Li4Be3(PO4)3Br sodalite by ML-r²SCAN (remark: without LO-TO splitting) -> highest-frequency Γ mode without LO–TO splitting 1135 cm⁻¹
RbFeTiS3 (space group Cmcm) by ML-r²SCANh (remark: without LO-TO splitting) -> highest-frequency Γ mode without LO–TO splitting 390 cm⁻¹
CoGaWO6 (space group I-42d) by ML-r²SCAN+U (remark: without LO-TO splitting) -> highest-frequency Γ mode without LO–TO splitting 872 cm⁻¹
PtPS (space group Pbcn) by ML-r²SCAN+rVV10 (remark: without LO-TO splitting) -> highest-frequency Γ mode without LO–TO splitting 525 cm⁻¹
Ti2Ni3Ge4O15 (space group P2_13) by ML-r²SCAN+U (remark: without LO-TO splitting) -> highest-frequency Γ mode without LO–TO splitting 849 cm⁻¹
BaSrTiO4 (space group R3m) by ML-r²SCAN (remark: without LO-TO splitting) -> highest-frequency Γ mode without LO–TO splitting 692 cm⁻¹
Al2Ni2Mo3W (space group P31m) by ML-r²SCAN (remark: without LO-TO splitting) -> highest-frequency Γ mode without LO–TO splitting 378 cm⁻¹
PdF2 (space group Pa-3) by ML-r²SCAN (remark: without LO-TO splitting) -> highest-frequency Γ mode without LO–TO splitting 407 cm⁻¹
K2ErSi2AsO9 (space group I41/amd) by ML-r²SCAN (remark: without LO-TO splitting) -> highest-frequency Γ mode without LO–TO splitting 1073 cm⁻¹
NiPo(BO3)2 (space group R-3) by ML-r²SCAN (remark: without LO-TO splitting) -> highest-frequency Γ mode without LO–TO splitting 1243 cm⁻¹
YCoRuP2 (space group I-4m2) by ML-r²SCAN (remark: without LO-TO splitting) -> highest-frequency Γ mode without LO–TO splitting 408 cm⁻¹
RuC4O4F6 (space group P-1) by ML-r²SCAN+rVV10 (remark: without LO-TO splitting) -> highest-frequency Γ mode without LO–TO splitting 1620 cm⁻¹